Estimated by a model fitted to DFT

## θ-Al2O3 in C2/m, Fe on Al's site next to interstitial Cu
ML-hybrid DFT (HSE06) results
binding energy (positive if they attract) (Fermi level at mid-gap): 0.56 eV

## diamond (C), (W_C + Sn_C) complex
ML-hybrid DFT (HSE06) results
binding energy (positive if they attract) (Sn_C(0) + W_C(0) → Sn_C–W_C(0)): -0.06 eV

## ZrSiO4 in I41/amd, Hf on Si's site next to N on O's site
ML-estimated hybrid DFT (HSE06) results
binding energy (positive if they attract) (Fermi level at mid-gap): -0.22 eV

## 3C-SiC, (Te_Si + Ta_C) complex
ML-predicted hybrid DFT (HSE06) results
binding energy (positive if they attract) (Ta_C(+1) + Te_Si(+2) + 2 e⁻ → Ta_C–Te_Si(+1)): -0.12 eV

## monoclinic HfO2, (Mn_Hf + Li_Hf) complex
estimated hybrid DFT (HSE06) results
binding energy (positive if they attract) (between neutral defects): 0.96 eV

## bixbyite In2O3 in Ia-3, complex of an interstitial vanadium atom and In-site Hf
ML-predicted hybrid DFT (HSE06) results
binding energy (positive if they attract) (between neutral defects): -0.36 eV

## fluorite CaF2, (Li_i + Zn_Ca) complex
ML-estimated hybrid DFT (HSE06) results
binding energy (positive if they attract) (Fermi level at the conduction band's bottom): 1.05 eV

## β-Si3N4, (V_N + Be_Si) complex
ML-hybrid DFT (HSE06) results
binding energy (positive if they attract) (Be_Si(-2) + v_N(-1) → Be_Si–v_N(-3)): -0.99 eV

## InGaZnO4 in P2/m, Li on Ga's site next to Mg on In's site, an ordered alloy
estimated hybrid DFT (HSE06) results
binding energy (positive if they attract) (Fermi level at mid-gap): -0.54 eV

## BN in F-43m, (Li_i + Be_B) complex
surrogate hybrid DFT (HSE06) results
binding energy (positive if they attract) (Be_B(-1) + Li_i(+1) → Be_B–Li_i(0)): 1.25 eV

## hexagonal La2O3 in P-3m1, (Sb_La + As_O) complex
ML-estimated hybrid DFT (HSE06) results
binding energy (positive if they attract) (As_O(+1) + Sb_La(+2) → As_O–Sb_La(+3)): 1.06 eV

## alpha-quartz SiO2, (Li_i + Sc_Si) complex
ML-predicted hybrid DFT (HSE06) results
binding energy (positive if they attract) (Sc_Si(-1) + Li_i(+1) → Sc_Si–Li_i(0)): 1.39 eV

## ceria (cerium dioxide), pair made of Cu substituting for Ce and In substituting for Ce
surrogate hybrid DFT (HSE06) results
binding energy (positive if they attract) (between neutral defects): 1.03 eV

## rutile TiO2 in P42/mnm, Si on Ti's site next to Si on Ti's site
surrogate hybrid DFT (HSE06) results
binding energy (positive if they attract) (between neutral defects): 0.1 eV

## wurtzite GaN, (Ga_i + W_Ga) complex
ML-predicted hybrid DFT (HSE06) results
binding energy (positive if they attract) (W_Ga(+2) + Ga_i(+3) → W_Ga–Ga_i(+5)): -2.12 eV

## rutile SnO2 in P42/mnm, Al on Sn's site next to Be on Sn's site
ML-hybrid DFT (HSE06) results
binding energy (positive if they attract) (Al_Sn(+1) + Be_Sn(+1) → Al_Sn–Be_Sn(+2)): 0.79 eV